| crystal | symmetry | theory | mean electron effective mass [electron masses] |
|---|---|---|---|
| Rb3MnH5 | I4/mcm | ML-r2SCAN meta-GGA | 2.9 |
| Cs2ZrU3O12 | R-3m | ML-r2SCAN meta-GGA | 23.2 |
| Mg5Fe3Co2S4O6 | Fdd2 | ML-r2SCAN meta-GGA | 6.3 |
| FrKP2F12 | P212121 | ML-r2SCAN meta-GGA | 0.63 |
| Cd2Be8Se7S3 | P2 | ML-r²SCAN+rVV10, without spin-orbit coupling, over all directions | 0.47 |
| K2La2TiS6 | C2/m | ML-r2SCAN meta-GGA | 3.3 |
| Mg2Be8C5 | I4/mmm | ML-r2SCAN meta-GGA | 0.42 |
| CaYAsS | R3m | ML-r2SCAN meta-GGA | 0.34 |
| Na2Ag2CdBr6 | C2/m | ML-r²SCAN+rVV10 | 0.32 |
| SrHfWO6 | P-31c | ML-r2SCAN meta-GGA | 3.1 |
| CdGa20P20S | P2 | ML-r2SCAN meta-GGA | 0.34 |
| La8Si5ON14 | P-1 | ML-r2SCAN meta-GGA | 2.75 |